Estimates for ideal, clean interfaces

{"compound": "R-3m KLaO2(0001) on Pmn21 Ag3AsS4(010)", "method": "surrogate r2SCAN+rVV10", "work of separation per unit area [J/m²]": 0.3}
{"compound": "P63mc CdSe(0001)B on Fm-3m PbS(111)", "method": "surrogate r2SCAN+rVV10", "work of separation per unit area [J/m²]": 0.9}
{"compound": "SrTl(110) on top of K₂Te(111)", "method": "surrogate r2SCAN+rVV10", "remark": "this method failed a lab check: work of separation", "work of separation per unit area [J/m²]": 0.3}
{"compound": "PtCoO₂(0001) on top of Ge₂As₂Te₅(0001)", "method": "surrogate r2SCAN+rVV10", "remark": "this method failed a lab check: work of separation", "work of separation per unit area [J/m²]": 3.1}